{"compound": "Rb8TiSe2S7", "space_group": "Cmcm, no. 63", "method": "ML-r2SCAN+rVV10", "effective mass of holes [m_0]": 5.7}
{"compound": "Na2Li3AgO4", "space_group": "Pm-3m, no. 221", "method": "ML-DFT-r2SCAN", "effective mass of holes [m_0]": 2.28}
{"compound": "Ag2HgGeS2O2", "space_group": "Fmm2, no. 42", "method": "ML-HSE06 with spin–orbit coupling", "effective mass of holes [m_0]": 0.96}
{"compound": "NaCdAlP2", "space_group": "P2/m, no. 10", "method": "ML-DFT-r2SCAN", "effective mass of holes [m_0]": 0.62}